These calculated values have been blurred a little, so none is exact.

Method: approximate HSE06 with spin–orbit coupling; property: Ec(second layer) - Ec(first layer); structure: the Al0.8125Ga0.1875As0.4375Sb0.5625/AlAs0.625Sb0.375 heterojunction (substrate: InP(001)); value: about -0.30 eV.
For the Ec(second layer) - Ec(first layer) of Si0.96875Sn0.03125/Si0.46875Ge0.53125 on Si0.5Ge0.5(001), approximate HSE06 with spin–orbit coupling yields about 0.3 eV.
[approximate HSE06 with spin–orbit coupling] The Ec(second layer) - Ec(first layer) for the In0.3125Al0.6875N/GaN heterojunction (substrate: GaN(10−10)) is 0.22 eV.
In this work, the Ec(second layer) - Ec(first layer) for the In0.875Al0.125As0.875P0.125/GaAs0.1875Sb0.8125 heterojunction (substrate: InP(001)) at the approximate HSE06 with spin–orbit coupling level is about 0.5 eV.
Property: Ec(second layer) - Ec(first layer); system: the AlAs/AlAs0.125P0.875 heterojunction (substrate: GaAs(001)); approximate HSE06 with spin–orbit coupling value: -0.32 eV.
In the case of the GaSb/In0.4375Ga0.5625As0.4375Sb0.5625 heterojunction (substrate: GaSb(001)), the Ec(second layer) - Ec(first layer) from approximate HSE06 with spin–orbit coupling is -0.44 eV.
For reference, the approximate HSE06 with spin–orbit coupling Ec(second layer) - Ec(first layer) for the Si0.09375Ge0.90625/Si heterojunction (substrate: Si0.25Ge0.75(110)) is -0.45 eV.
We consider the InAs/InP0.5Sb0.5 heterojunction (substrate: InAs(001)), for which the approximate HSE06 with spin–orbit coupling Ec(second layer) - Ec(first layer) is 0.50 eV.
The approximate dielectric-dependent hybrid with spin–orbit coupling value of the Ec(second layer) - Ec(first layer) for Ba0.5Pb0.5TiO3/BaTiO3 on BaTiO3(001) (remark: this method failed a lab check: barrier for electrons) is -0.26 eV.
We consider the In0.3125Ga0.6875P/Al0.5625Ga0.4375As heterojunction (substrate: GaAs(001)), for which the approximate HSE06 with spin–orbit coupling Ec(second layer) - Ec(first layer) is 0.34 eV.
